Approximate values from a learned model for possibly hypothetical materials (not first-principles results).

| formula | symmetry | theory | B_0 [GPa] |
|---|---|---|---|
| K2CeUO6 | Fm-3m | ML-r2SCAN meta-GGA | 123 |